Estimates, from a fitted model

Columns: ML-estimated band gap [eV]; ML-estimated enthalpy of formation [eV/atom]
Ni2Te2.4W0.6O8 = 3.30 -1.35
CsLu7Te11 = 1.05 -1.50
CrC2 = 1.16 0.20
TiO1.9Cl0.1 = 3.03 -3.23
Rb0.9Cs0.1InTe3O8 = 3.87 -1.43
Ga2Ge0.5Si0.5PbSe6 = 2.05 -0.61
AgZnSbS3 = 1.91 -0.47
BaCu2H2C2O6 = 2.95 -1.49
Na0.95Ag0.05InTe2O6 (Pbca) = 3.87 -1.47
BiTe0.94N0.06I (Pnma) = 0.47 -0.25
Zn2SrWO6 = 3.51 -2.33
Sm2TeSe2 (Immm) = 1.66 -1.96
Ni0.9Fe0.1O = 3.72 -1.30
Sr3CdNb2O9 = 3.76 -2.97
Tb5Cu6S7O4 = 2.24 -2.00
KSmPbSe3 (Cmcm) = 1.65 -1.43
tetragonal YbBi2Cl0.97Br0.03O4 (P4/mmm, #123) = 2.24 -2.14
tetragonal SrFGaS2 (P4/nmm, #129) = 2.79 -2.21
CuGa3I2Se2 = 2.00 -0.64
ordered Cs0.5Rb0.5GeSe4 = 2.06 -0.62
NiIn0.2Ga1.8Se4 = 1.25 -0.64
DySiBr7 = 4.16 -1.45
S0.2N0.8 = 4.34 0.75
BaGd1.8Sc0.2O4 = 4.94 -3.57
Ag4O3 = 0.92 -0.12
K0.09Na2.91TeH = 3.15 -0.76
Na2HfH6S6 = 3.08 -0.75
KV2F7 = 3.85 -3.24
S2MnO6 = 5.14 -1.63
Hg5Ga0.7Al0.3InTe8 = 0.66 -0.27
NaNiPO4 = 4.58 -2.23
TlBr0.8Cl0.2 = 2.77 -0.93